Surrogate-model predictions

[surrogate r2SCAN+rVV10] YB12(111) on a TmTl(111) substrate: work of separation = 3.31 J/m²
[surrogate r2SCAN+rVV10] VRh3(110) on a NbIr3(100) substrate: work of separation = 5.61 J/m²
[surrogate r2SCAN+rVV10] Pnma MoGe2(001) on Pm-3n V3Sn(111): work of separation = 4.26 J/m²
[surrogate r2SCAN+rVV10] V3Sb(110) on a TaS3(10-1) substrate: work of separation = 3.68 J/m²
[surrogate r2SCAN+rVV10] NbGa3(101) on a CsPbF3(110) substrate (remark: this method failed a lab check: work of separation): work of separation = 0.72 J/m²
[surrogate r2SCAN+rVV10] Fe(110) in contact with Al-terminated Ti2AlC(0001) (211 MAX type) (remark: this method has passed no lab check, and failed one on pairs that react): work of separation = 3.87 J/m²
[surrogate r2SCAN+rVV10] HfIr3(100) on a Li(100) substrate: work of separation = 3.55 J/m²
[surrogate r2SCAN+rVV10] AlSb(111)B on a ZnTe(111)B substrate: work of separation = 0.69 J/m²